These calculated values have been blurred a little, so none is exact.

The transition level above valence band (0/-1) that approximate PBE0 assigns to Y_La-Hf_La in hexagonal La₂O₃ is 5.08 eV.
Method: approximate PBE0; property: transition level above valence band (+2/0); structure: Ca on Zr's site next to La on Zr's site in monoclinic ZrO2 (P21/c) (remark: the host may rearrange around Ca_Zr–La_Zr(+2); the host may rearrange around Ca_Zr–La_Zr(0)); value: about 0.48 eV.
The short answer is that the approximate r²SCAN transition level above valence band (+2/0) for V_O-V_O in theta-Al₂O₃ is 2.1 eV.
The predicted transition level above valence band (+1/-1) for Mg_Zr-F_O in monoclinic ZrO₂ (remark: the host may rearrange around F_O–Mg_Zr(+1)), using approximate HSE06, is about 1.3 eV.
If approximate r²SCAN is used for Sc_Al-Li_Al in AlN, the resulting transition level above valence band (-1/-2) is about 0.93 eV.
Using approximate PBE0, we find that the transition level above valence band (+1/0) for Y_Ge-F_O in alpha-quartz GeO₂ (P3₁21, no. 152) is 1.43 eV.
If approximate HSE06 is used for Hᵢ-V_C in cubic diamond (C), the resulting transition level above valence band (-1/-2) is about 4.62 eV.
Using approximate PBE0, we find that the transition level above valence band (+1/0) for Zr_Hf-Ta_Hf in ferroelectric orthorhombic HfO₂ is about 4.91 eV.
We report the approximate r²SCAN transition level above valence band (+2/0) for Hᵢ-La_Ca in fluorite CaF₂ (remark: La_Ca–H_i(+2) is lower with its parts further apart) as about 3.9 eV.
Estimated transition level above valence band (-1/-2) for Ta_Zr-C_O in monoclinic ZrO₂ (remark: at or just beyond a band edge in HSE06) (approximate r²SCAN): 4.03 eV.
With exchange and correlation described by approximate HSE06, the transition level above valence band (+1/0) for a Nᵢ center in GaN is 1.89 eV.
Checked the approximate r²SCAN transition level above valence band (+2/+1) for Sn_Zn-Ag_Zn in ZnO and got -0.3 eV.
For the transition level above valence band (+1/0) for V_Si-F_C in 4H-SiC, the approximate HSE06 value is about 1.09 eV.
The approximate r²SCAN transition level above valence band (+1/0) for Hᵢ-C_Si in zinc-blende Si₀.₅Ge₀.₅ (an ordered alloy) (remark: C_Si–H_i(+1) can rearrange into a lower defect; C_Si–H_i can rearrange into a lower defect) is about -0.31 eV.
For the transition level above valence band (0/-1) for a V_Zr center in monoclinic ZrO₂ (P2₁/c, no. 14) (remark: the host may rearrange around v_Zr(0); the host may rearrange around v_Zr(-1); v_Zr can rearrange into a lower defect), the approximate r²SCAN value is 1.12 eV.
For the transition level above valence band (+6/+4) for C_O-Ba_Hf in monoclinic HfO₂ (remark: the host may rearrange around Ba_Hf–C_O(+6); Ba_Hf–C_O(+6) may not be converged; the host may rearrange around Ba_Hf–C_O(+4); Ba_Hf–C_O(+4) may not be converged), the approximate PBE0 value is about 0.08 eV.
The entry for V_O-Nb_Hf in monoclinic HfO₂ (P2₁/c, no. 14) records the approximate HSE06 transition level above valence band (-2/-3) as 4.95 eV.
If approximate r²SCAN is used for Zn_In-Be_In in InP (remark: the host may rearrange around Be_In–Zn_In(0)), the resulting transition level above valence band (0/-2) is 0.0 eV.
